Q: What does ML-r²SCAN with HSE06 band edges give for TaIr deposited on AlGaN2(10-10) (remark: this method failed a lab check)?
A: The electron barrier is 1.73 eV.

Task: estimate the ML-r²SCAN with HSE06 band edges result for Mg5Ga2 deposited on 6H-SiC(0001) (remark: this method failed a lab check).
Answer: electron barrier 0.87 eV

Q: What does ML-r²SCAN with HSE06 band edges give for YNi deposited on Si(110) (remark: this method failed a lab check)?
A: The electron barrier is 0.42 eV.

Q: What does ML-r²SCAN with HSE06 band edges give for LaGa2 on InP(110) (remark: this method failed a lab check)?
A: The electron barrier is 0.17 eV.

Q: What does ML-r²SCAN with HSE06 band edges give for WC deposited on SiGe(110) (remark: this method failed a lab check)?
A: The electron barrier is 0.60 eV.

Task: estimate the ML-r²SCAN with HSE06 band edges result for IrSn on c-BN(001) (remark: this method failed a lab check).
Answer: electron barrier 3.61 eV

Task: estimate the ML-r²SCAN with HSE06 band edges result for HfGa2 on ZnO(10-10) (remark: this method failed a lab check).
Answer: electron barrier -0.42 eV

Task: estimate the ML-r²SCAN with HSE06 band edges result for NiAl deposited on AlAs(110) (remark: this method failed a lab check).
Answer: electron barrier 0.78 eV

Q: What does ML-r²SCAN with HSE06 band edges give for NbIr3 deposited on BP(001) (remark: this method failed a lab check)?
A: The electron barrier is 1.23 eV.

Task: estimate the ML-r²SCAN with HSE06 band edges result for IrSn2 on InAs(001) (remark: this method failed a lab check).
Answer: electron barrier -0.34 eV

Task: estimate the ML-r²SCAN with HSE06 band edges result for Ni5Ga3 on 3C-SiC(110) (remark: this method failed a lab check).
Answer: electron barrier 0.67 eV

Q: What does ML-r²SCAN with HSE06 band edges give for ScAu deposited on AlGaN2(10-10) (remark: this method failed a lab check)?
A: The electron barrier is 1.52 eV.

Task: estimate the ML-r²SCAN with HSE06 band edges result for TaCr2 deposited on AlN(10-10) (remark: this method failed a lab check).
Answer: electron barrier 2.52 eV

Q: What does ML-r²SCAN with HSE06 band edges give for In deposited on β-Ga2O3(100) (remark: this method failed a lab check)?
A: The electron barrier is 0.43 eV.

Task: estimate the ML-r²SCAN with HSE06 band edges result for CaBi2 deposited on AlP(110) (remark: this method failed a lab check).
Answer: electron barrier 0.79 eV

Task: estimate the ML-r²SCAN with HSE06 band edges result for PdZn deposited on 4H-SiC(0001) (remark: this method failed a lab check).
Answer: electron barrier 1.66 eV

Q: What does ML-r²SCAN with HSE06 band edges give for ScNiSi deposited on GaAs(110) (remark: this method failed a lab check)?
A: The electron barrier is 0.46 eV.

Task: estimate the ML-r²SCAN with HSE06 band edges result for AuCu on In2AsP(001) (remark: this method failed a lab check).
Answer: electron barrier 0.05 eV

Task: estimate the ML-r²SCAN with HSE06 band edges result for La on In2AsP(001) (remark: this method failed a lab check).
Answer: electron barrier -0.41 eV

Q: What does ML-r²SCAN with HSE06 band edges give for Pt3Ga on SiGe(001) (remark: this method failed a lab check)?
A: The electron barrier is 0.84 eV.

Q: What does ML-r²SCAN with HSE06 band edges give for SrGe deposited on GaN(0001) (remark: this method failed a lab check)?
A: The electron barrier is 0.41 eV.

Q: What does ML-r²SCAN with HSE06 band edges give for Ti3Pt deposited on AlGaN2(000-1) (remark: this method failed a lab check)?
A: The electron barrier is 1.53 eV.

Q: What does ML-r²SCAN with HSE06 band edges give for TiPt8 deposited on CdS(0001) (remark: this method failed a lab check)?
A: The electron barrier is 0.19 eV.

Task: estimate the ML-r²SCAN with HSE06 band edges result for Zr2Ag deposited on SiGe(001) (remark: this method failed a lab check).
Answer: electron barrier 0.45 eV